{"formula": "Fm-3m Rh(100) on C2/m As2Te3(100)", "xc": "ML-r2SCAN+rVV10 with HSE06 band edges", "remark": "this method failed a lab check", "hole barrier height [eV]": 0.36}
{"formula": "AsRhSiO6", "sg": "#102", "xc": "ML-r2SCAN+U shifted to the HSE06 gap", "n_o(589 nm)": 2.18}
{"formula": "BiAu2K4Si", "sg": "#38", "xc": "ML-r2SCAN+rVV10 shifted to the HSE06 gap", "optical absorption edge at 1 μm⁻¹ (direct transitions only) [eV]": 1.51}
{"formula": "LaMg3(110) [Fm-3m] deposited on Dy(10-11) [P6_3/mmc]", "xc": "ML-r2SCAN+rVV10", "ΔΦ (LaMg3 relative to Dy) [eV]": 0.36}